{"compound": "Nb0.07C0.64H0.29 glass (mass density 2.087 g cm⁻³)", "method": "ML-r2SCAN+rVV10", "remark": "a learned potential made the glass", "ΔE_form [eV per atom]": 0.20}
{"compound": "Ba2Ge", "space_group": "P6_222", "method": "ML-r2SCAN meta-GGA", "average electron effective mass [m_e]": 0.29}
{"compound": "Hf6RuNb11O48", "space_group": "Cm", "method": "ML-HSE06 hybrid DFT", "estimated bandgap energy [eV]": 2.50}
{"compound": "Cs3LaNb2O8", "space_group": "P-3m1", "system": "(0001) surface plane, from the bulk band edges", "method": "ML-HSE06 hybrid DFT", "IP [eV]": 6.54}